ML-r²SCAN+rVV10 predicts that amorphous Te0.44Se0.27Sb0.15Si0.14 (remark: a learned potential made the glass) has an E of 16 GPa.
ML-r²SCAN+rVV10 predicts that amorphous Sb28Ga15Te57 (remark: a learned potential made the glass) has an E of 23 GPa.
ML-r²SCAN+rVV10 predicts that amorphous Se0.35Ge0.31Te0.2Si0.14 (remark: a learned potential made the glass) has an E of 23 GPa.
ML-r2SCAN predicts that Co0.52Fe0.23B0.18Si0.07 glass (remark: a learned potential made the glass; the modulus is about 15% above a fully relaxed glass's) has an E of 180 GPa.
ML-r2SCAN predicts that amorphous Ge0.53Ti0.41Ni0.06 (remark: a learned potential made the glass; the modulus is about 15% above a fully relaxed glass's) has an E of 103 GPa.
ML-r²SCAN+rVV10 gives amorphous Ga31Se69 (remark: a learned potential made the glass) an E of 26 GPa.
ML-r²SCAN+rVV10 gives amorphous Si0.41Ca0.39Al0.2O1.51 (remark: a learned potential made the glass) an E of 78 GPa.
ML-r²SCAN+rVV10 gives amorphous Al58La31Ba11 oxynitride with 32% N (remark: a learned potential made the glass) an E of 98 GPa.
ML-r²SCAN+rVV10 predicts that amorphous gallium indium oxide (In/(Ga+In) = 0.18) (remark: a learned potential made the glass) has an E of 117 GPa.
ML-r²SCAN+rVV10 gives amorphous Co45Si50H5 at 2.234 g/cm³ (remark: a learned potential made the glass) an E of 173 GPa.
ML-r²SCAN+rVV10 predicts that amorphous silicon aluminum oxynitride (Al/(Si+Al) = 0.34, N/(N+O) = 0.36) (remark: a learned potential made the glass) has an E of 151 GPa.
ML-r²SCAN+rVV10 gives amorphous S0.41Sb0.38Ge0.16As0.05 (remark: a learned potential made the glass) an E of 26 GPa.